{"formula": "orthorhombic Y3RhIn3Ge2", "sg": "Cccm, No. 66", "xc": "ML-r²SCAN", "elastic constant C33 [GPa]": 157}
{"formula": "trigonal NiAuTa2", "sg": "P-3m1, No. 164", "xc": "ML-r²SCAN", "elastic constant C33 [GPa]": 317}
{"formula": "tetragonal Ti4CuIr3", "sg": "I4/mmm, No. 139", "xc": "ML-r²SCAN", "elastic constant C33 [GPa]": 274}
{"formula": "ScZrSbC", "sg": "P-6m2", "xc": "ML-r²SCAN", "elastic constant C33 [GPa]": 214}
{"formula": "tetragonal Sc2GaZr", "sg": "P4/mmm, No. 123", "xc": "ML-r²SCAN", "elastic constant C33 [GPa]": 110}
{"formula": "orthorhombic Y3Cr2C6", "sg": "Pmn2_1, No. 31", "xc": "ML-r²SCAN", "elastic constant C33 [GPa]": 267}
{"formula": "tetragonal Y3Mo2Ni", "sg": "P4/mmm, No. 123", "xc": "ML-r²SCAN", "elastic constant C33 [GPa]": 145}
{"formula": "SrIrIn4", "sg": "Pmma", "xc": "ML-r²SCAN", "elastic constant C33 [GPa]": 104}
{"formula": "Sc3AgV", "sg": "Imma", "xc": "ML-r²SCAN", "elastic constant C33 [GPa]": 112}
{"formula": "hexagonal Sc2Mn12Si7", "sg": "P-6, No. 174", "xc": "ML-r²SCAN", "elastic constant C33 [GPa]": 178}
{"formula": "BaLaGa3O7", "sg": "Cmm2", "xc": "ML-r²SCAN", "elastic constant C33 [GPa]": 174}
{"formula": "orthorhombic Yb3Cu4Si4", "sg": "Immm, No. 71", "xc": "ML-r²SCAN", "elastic constant C33 [GPa]": 196}